Surrogate-model predictions

Calculations on Pnma SrHfO3(101) on I4/mmm Ba2SnO4(001) with surrogate r2SCAN+rVV10 yield a W$_{sep}$ of 2.61 J/m^2.

With surrogate r2SCAN+rVV10, we obtain for a Cr$_3$C(001) (Pnma)/Lu(10-10) (P6$_3$/mmc) stack a W$_{sep}$ of 4.05 J/m^2.

Calculations on Li(110) on Fe2P-type Pd$_2$Si(10−11) with surrogate r2SCAN+rVV10 (remark: this method has passed no lab check, and failed one on pairs that react) yield a W$_{sep}$ of 2.3 J/m^2.

Calculations on Ti(0001) on FeB-type ZrSi(210) with surrogate r2SCAN+rVV10 (remark: this method has passed no lab check, and failed one on pairs that react) yield a W$_{sep}$ of 3.78 J/m^2.

With surrogate r2SCAN+rVV10, we obtain for P42/mmc PtS(100) on P63/mmc SrIn2P2(0001) a W$_{sep}$ of 2.18 J/m^2.

Calculations on a RbI(100) (Fm-3m)/LaCuO$_2$(01-12) (R-3m) stack with surrogate r2SCAN+rVV10 yield a W$_{sep}$ of 0.37 J/m^2.

Calculations on a Fe(111) (Im-3m)/Pt$_2$Si(101) (I4/mmm) stack with surrogate r2SCAN+rVV10 yield a W$_{sep}$ of 4.13 J/m^2.

With surrogate r2SCAN+rVV10, we obtain for a CuAu$_3$(100) (Pm-3m)/Hf$_2$Si(211) (I4/mcm) stack a W$_{sep}$ of 3.59 J/m^2.

With surrogate r2SCAN+rVV10, we obtain for I4/mmm TaNi2(001) on P4/nmm BaHfN2(001) (remark: this method failed a lab check: work of separation) a W$_{sep}$ of 1.02 J/m^2.

Calculations on P63/mmc Mg(0001) on I4/mmm Mn3Ga(001) with surrogate r2SCAN+rVV10 yield a W$_{sep}$ of 2.21 J/m^2.

Calculations on a Ni$_3$Ge(111) (Pm-3m)/FeRh(111) (Pm-3m) stack with surrogate r2SCAN+rVV10 yield a W$_{sep}$ of 3.36 J/m^2.

With surrogate r2SCAN+rVV10, we obtain for a CaP(10-10) (P-62m)/MnF$_2$(101) (P4$_2$/mnm) stack a W$_{sep}$ of 1.46 J/m^2.

Calculations on a LaRu$_2$(111) (Fd-3m)/ZrRu(111) (Pm-3m) stack with surrogate r2SCAN+rVV10 yield a W$_{sep}$ of 3.53 J/m^2.

With surrogate r2SCAN+rVV10, we obtain for a Pt$_2$Ge(10-10) (P-62m)/PtSn(10-10) (P6$_3$/mmc) stack a W$_{sep}$ of 2.37 J/m^2.

With surrogate r2SCAN+rVV10, we obtain for Li(110) on C-terminated antiperovskite-type Ti$_3$AlC(111) (remark: this method has passed no lab check, and failed one on pairs that react) a W$_{sep}$ of 2.39 J/m^2.

Calculations on an Ag$_3$Sn(100) (Pmmn)/SrSn(001) (Cmcm) stack with surrogate r2SCAN+rVV10 yield a W$_{sep}$ of 1.2 J/m^2.

Calculations on a MoTe$_2$(0001) (P6$_3$/mmc)/PbZrO$_3$(011) (Pbam) stack with surrogate r2SCAN+rVV10 yield a W$_{sep}$ of 0.31 J/m^2.

Calculations on Pm-3m LaPd3(111) on P63/mmc MoSe2(0001) with surrogate r2SCAN+rVV10 (remark: this method failed a lab check: work of separation) yield a W$_{sep}$ of 1.05 J/m^2.

Calculations on a La(110) (Fm-3m)/Ru(10-11) (P6$_3$/mmc) stack with surrogate r2SCAN+rVV10 yield a W$_{sep}$ of 3.71 J/m^2.

Calculations on a Ru$_2$B$_3$(10-12) (P6$_3$/mmc)/Ag$_3$Sn(001) (Pmmn) stack with surrogate r2SCAN+rVV10 yield a W$_{sep}$ of 2.79 J/m^2.

With surrogate r2SCAN+rVV10, we obtain for Fm-3m LaTe(100) on P6/mmm ThIr5(0001) a W$_{sep}$ of 3.19 J/m^2.

With surrogate r2SCAN+rVV10, we obtain for a Zr$_5$Si$_3$(10-10) (P6$_3$/mcm)/BiFeO$_3$(11-20) (R3c) stack (remark: this method failed a lab check: work of separation) a W$_{sep}$ of 4.74 J/m^2.

Calculations on a Ni$_2$Si(001) (Pnma)/CaMgC$_2$O$_6$(21-34) (R-3) stack with surrogate r2SCAN+rVV10 (remark: this method failed a lab check: work of separation) yield a W$_{sep}$ of 0.73 J/m^2.

Calculations on an YRh$_2$(110) (Fd-3m)/Zn$_3$Mo$_2$O$_9$(001) (P2$_1$/m) stack with surrogate r2SCAN+rVV10 (remark: this method failed a lab check: work of separation) yield a W$_{sep}$ of 2.26 J/m^2.